Estimates for ideal, clean interfaces

Task: estimate the ML-predicted r²SCAN+rVV10 result for Pm-3m BaMoO3(110) on Fm-3m PaAs(100).
Answer: work of separation W_sep 2.32 J/m^2

Q: What does ML-predicted r²SCAN+rVV10 give for β′-TaRu(111) grown on AuCu3-type TmIn3(110)?
A: The work of separation W_sep is 3.4 J/m^2.

Q: What does ML-predicted r²SCAN+rVV10 give for Ce(111) on top of Y2Si2O7(111) (thortveitite type) (remark: this method failed a lab check: a work of adhesion's change between two substrates)?
A: The work of separation W_sep is 1.51 J/m^2.

Q: What does ML-predicted r²SCAN+rVV10 give for tetragonal Pd4Se(100) grown on tetragonal Si3Ge(110) [diamond structure (100)] (remark: this method failed a lab check: work of separation)?
A: The work of separation W_sep is 3.93 J/m^2.

Q: What does ML-predicted r²SCAN+rVV10 give for I4/m Zr5Te4(100) on Fm-3m NaCl(110) (remark: this method failed a lab check: work of separation)?
A: The work of separation W_sep is 0.53 J/m^2.

Q: What does ML-predicted r²SCAN+rVV10 give for Fm-3m Pt(111) on R-3c Ti2O3(01-12)?
A: The work of separation W_sep is 3.1 J/m^2.

Task: estimate the ML-predicted r²SCAN+rVV10 result for rhombohedral NaHF2(01-12) grown on chalcopyrite CuAlTe2(110).
Answer: work of separation W_sep 0.4 J/m^2

Task: estimate the ML-predicted r²SCAN+rVV10 result for cubic AlP(100) grown on rhombohedral KSmS2(10-14).
Answer: work of separation W_sep 0.84 J/m^2

Task: estimate the ML-predicted r²SCAN+rVV10 result for Fd-3m YRh2(100) on I-42m Cu2ZnGeS4(001) (remark: this method failed a lab check: work of separation).
Answer: work of separation W_sep 2.45 J/m^2

Q: What does ML-predicted r²SCAN+rVV10 give for cubic TiN(100) grown on face-centered cubic Ag(110)?
A: The work of separation W_sep is 1.28 J/m^2.

Q: What does ML-predicted r²SCAN+rVV10 give for tetragonal Mo3B2(100) grown on orthorhombic TiGe2(111)?
A: The work of separation W_sep is 3.72 J/m^2.

Task: estimate the ML-predicted r²SCAN+rVV10 result for Pnma GeSe(001) on P42/mnm ZnF2(101).
Answer: work of separation W_sep 0.28 J/m^2